According to ML-DFT (r2SCAN), Mn2Pd4ZnSn(11-20) surface in R-3m has a specific surface energy of 1.25 J/m^2.

According to ML-r2SCAN+rVV10, Ta2Be3Zn(01-15) surface in R-3m has a specific surface energy of 2.98 J/m^2.

According to ML-r2SCAN+rVV10, the (10-12) surface of SrAl(BO3)F2 in P-62c has a specific surface energy of 1.07 J/m^2.

According to ML-r2SCAN+U, the (100) surface of TiSn3Ge4O16 in P2 has a specific surface energy of 1.32 J/m^2.

At the ML-DFT (r2SCAN) level, Y3Mn2Ni7(11-23) surface in R-3m shows a specific surface energy of 1.76 J/m^2.

According to ML-DFT (r2SCAN), LaFe4Sn2(100) surface in P42/mnm has a specific surface energy of 1.22 J/m^2.

According to ML-DFT (r2SCAN), the (211) surface of AgMg2GaS4 in I-42m has a specific surface energy of 0.71 J/m^2.

At the ML-DFT (r2SCAN) level, Hf4ZrN6(001) surface in Cmmm shows a specific surface energy of 1.51 J/m^2.